Surrogate-model predictions for possibly hypothetical materials:

ML-r2SCAN+U gives AgFeIn2F8 (Cmmm) an unscreened plasma frequency of 1.4 eV.

ML-r2SCAN meta-GGA predicts that Cr5As3Se (P63/mcm) has an unscreened plasma frequency of 2.2 eV.

ML-r2SCAN meta-GGA gives Zr10Ir3Bi3O2 (P-62m) an unscreened plasma frequency of 2.5 eV.

ML-r2SCAN meta-GGA gives BaIrPd2La4 (R-3m) an unscreened plasma frequency of 2.8 eV.

ML-r2SCAN meta-GGA predicts that RhPd2As6 (P21/c) has an unscreened plasma frequency of 2.8 eV.

ML-r2SCAN meta-GGA gives MnFeNi4Al4 (R-3m) an unscreened plasma frequency of 4.4 eV.

ML-r2SCAN+rVV10 gives SrSbAs (Cmm2) an unscreened plasma frequency of 3.7 eV.

ML-r2SCAN+U gives MnFe2IrO6 (R-3) an unscreened plasma frequency of 1.0 eV.

ML-r2SCAN meta-GGA gives Ti3Re2AuHg (C2) an unscreened plasma frequency of 2.9 eV.

ML-r2SCAN meta-GGA predicts that CaFe2Al2C (P4/mmm) has an unscreened plasma frequency of 2.4 eV.

ML-r2SCAN meta-GGA predicts that CaTi8O6 (P2/m) has an unscreened plasma frequency of 2.1 eV.

ML-r2SCAN meta-GGA predicts that Zr2Se3 (P2/m) has an unscreened plasma frequency of 3.4 eV.